Neural-network predictions for known or invented materials (not calculations).

Calculations on V(110) deposited on Zr-ended orthorhombic perovskite-type CaZrO3(010) with ML-r2SCAN+rVV10 (remark: this method failed a lab check) yield an interfacial cleavage energy of 2.32 J/m^2.
Calculations on Zr(0001) deposited on ZrO2-ended cubic perovskite-type BaZrO3(001) with ML-r2SCAN+rVV10 (remark: this method failed a lab check) yield an interfacial cleavage energy of 1.88 J/m^2.
Calculations on Pd(001) on N-ended TaN(10−12) (tungsten carbide structure) with ML-r2SCAN+rVV10 (remark: this method failed a lab check) yield an interfacial cleavage energy of 2.46 J/m^2.
Calculations on Fe(110) on TiAl-ended Ti3AlN(001) (antiperovskite structure) with ML-r2SCAN+rVV10 (remark: this method failed a lab check) yield an interfacial cleavage energy of 3.67 J/m^2.